Neural-network predictions for materials that may not exist (not first-principles results)

GaAs0.125Sb0.875/GaAs0.75Sb0.25 on GaAs(001) was studied in ML-HSE06 with spin–orbit coupling (remark: this method failed a lab check), where its valence band step from GaAs0.75Sb0.25 to GaAs0.125Sb0.875 equals 0.7 eV.
Within an ML model of the study of adsorption in HSE06+D4 (starting from r²SCAN's structures), the (010) surface of Zr5C4N (space group Immm) is found to have an adsorption energy E_ads of CO calculated using HSE06 with the D4 dispersion correction of -1.5 eV.
Within ML-r²SCAN+rVV10, Ir(001) on PbWO4(001) (scheelite structure) (remark: this method failed a lab check) is found to have a work of separation W_sep of 1.1 J/m².
Within ML-hybrid DFT (HSE06), BaAlCo6Ni2F21 (space group P-1) is found to have an ion-clamped dielectric constant of 2.3.